compound	space group	system	functional	remark	result
BaO4Zn3	Pmn21	-	ML-DFT-r2SCAN	-	density 5.82 g/cm³
Al2GdGaO6	P1	-	ML-r²SCAN+U	-	Young's modulus 273 GPa
AsNi5Tl	P4/mmm	-	ML-DFT-r2SCAN	-	elastic constant (C13) 133 GPa
Ag4Bi2GaInV2	Cm	-	ML-DFT-r2SCAN	-	interband ε2 (0.5 eV) 42.2
CaCo2Ga6Sc4	P31m	-	ML-DFT-r2SCAN	-	resistivity times mean free path along worst axis 57 ×10⁻¹⁶ Ω m²
BiGeLaNa	Pmmm	-	ML-r²SCAN+rVV10	-	interband ε2 (0.5 eV) 35.7
Au3Ba4Sr	Cc	-	ML-DFT-r2SCAN	-	colour CIELAB (L*) 82.9
InIr5Zn4	P4/mmm	-	ML-DFT-r2SCAN	-	longitudinal sound speed 4.69 km/s
Li3Ba2TaN4	C2/c	-	ML-DFT-r2SCAN	-	hole polaron mass 6.7 m_e
Li-terminated γ-LiAlO2-structured LiAlO2(101)/Pb(111) interface	-	-	ML-r²SCAN+rVV10	this method failed a lab check	contact angle 102 degrees
Al4O7Sn	Pc	oxygen vacancy, in the growth that favours it most	ML-r²SCAN+rVV10 with HSE06 band edges	further charges may be stable	formation energy with Fermi level at valence band top (charge +1) 0.40 eV
As11Ba6Sc	P-1	-	ML-r²SCAN+rVV10	-	density 5.23 g/cm³